These notes report only estimates from a machine-learned model of what the named methods would give, not calculations or measurements. Some random noise has been added.

The estimated r2SCAN+rVV10 functional places the relaxed separation energy per unit area for Ag(001) bonded to tetragonal zirconia-type ZrO2(101) with an amount of Ti equivalent to 0.27 ML in between (remark: this method failed a lab check: a work of adhesion's change between two substrates) at about 1.3 J/m2.
If you need the film-substrate work of separation (including relaxation, with the impurity remaining on the surface where it is more stable) for a film of Na(110) on Si-ended FeSi-type CoSi(111) with 12.8 atoms/nm² of Mg at the interface (remark: this method has passed no lab check, and failed one on pairs that react), estimated r2SCAN+rVV10 gives about 1.3 J/m2.
Q: What is the estimated r2SCAN interface segregation energy for the Sb_Si substitutional defect at the interface of Si(110) with an overlayer of GdSi2 (remark: an idealized interface)? A: -0.8 eV.
Within the estimated HSE06 approximation, the pair stabilization energy (energy saved by combining two neutral defects into a neutral complex) for a complex of a single Mn interstitial and the V_Zn defect at nearest-neighbour separation in crystalline InGaZnO4, with Ga and Zn ordered in rows takes the value 7.5 eV.
